Estimated by a model fitted to DFT

According to ML-hybrid DFT (HSE06), Ca on Si's site next to Ge on Si's site in α-quartz SiO2 (P3221) (remark: shallow levels aren't counted) has a (0/-) acceptor level above the valence band of 2.53 eV.